Surrogate-model predictions

compound & space group & system & functional & result \\
\hline
AlAs & F-43m & interstitial Ge in charge state -2, zinc-blende & ML-estimated r2SCAN & hopping barrier for long-range diffusion 1.13 eV \\
C & Fd-3m & vacancy-mediated gallium diffusion, diamond-cubic, on C's site, paired with a vacancy of C, charge -1 & estimated r2SCAN & long-range migration barrier 8.89 eV \\
LiTaO3 & R3c & S migration by the interstitial mechanism, rhombohedral, charge +2 & ML-estimated r2SCAN & migration barrier 1.41 eV \\
Ga2O3 & - & Ba(Ga) diffusing via V(Ga) carrying total charge -4, β-phase & ML-estimated r2SCAN & diffusion barrier 2.39 eV \\